Machine-learning estimates, not calculations

[ML-r2SCAN+rVV10] InTaO4(110) (P2/c) with a TaN(10-11) (P-62m) overlayer (remark: this method failed a lab check: work of separation): work per unit area to separate the interface into two free surfaces = 2.17 J/m2
[ML-r2SCAN+rVV10] Pm-3m TiRu(110) on R-3c LaCuO3(11-20): work per unit area to separate the interface into two free surfaces = 5.19 J/m2
[ML-r2SCAN+rVV10] CoCr2O4(110) (Fd-3m) with a Ca2Al2O5(010) (Ima2) overlayer: work per unit area to separate the interface into two free surfaces = 2.03 J/m2
[ML-r2SCAN+rVV10] P6/mmm TiB2(10-11) on Fm-3m Al(100): work per unit area to separate the interface into two free surfaces = 2.88 J/m2
[ML-r2SCAN+rVV10] TaSi2(10-10) (P6_422) with an Ag(110) (Fm-3m) overlayer: work per unit area to separate the interface into two free surfaces = 2.32 J/m2
[ML-r2SCAN+rVV10] YSi2(11-20) (P6/mmm) with a W(110) (Im-3m) overlayer: work per unit area to separate the interface into two free surfaces = 3.46 J/m2
[ML-r2SCAN+rVV10] P63/mmc Zn(10-10) on I4/mcm Hf2Si(001): work per unit area to separate the interface into two free surfaces = 3.45 J/m2
[ML-r2SCAN+rVV10] PtSn(10-11) (P6_3/mmc) with a CoAl(100) (Pm-3m) overlayer: work per unit area to separate the interface into two free surfaces = 3.79 J/m2
[ML-r2SCAN+rVV10] MoP2(010) (Cmc2_1) with a WSi2(101) (I4/mmm) overlayer: work per unit area to separate the interface into two free surfaces = 2.03 J/m2
[ML-r2SCAN+rVV10] ZrPtGe(100) (Pnma) with a Ti5Te4(110) (I4/m) overlayer: work per unit area to separate the interface into two free surfaces = 2.02 J/m2
[ML-r2SCAN+rVV10] Mg2Ge(111) (Fm-3m) with a Ti2AlC(0001) (P6_3/mmc) overlayer (remark: this method failed a lab check: work of separation): work per unit area to separate the interface into two free surfaces = 2.05 J/m2
[ML-r2SCAN+rVV10] PdCoO2(01-12) (R-3m) with a K(110) (Im-3m) overlayer: work per unit area to separate the interface into two free surfaces = 1.23 J/m2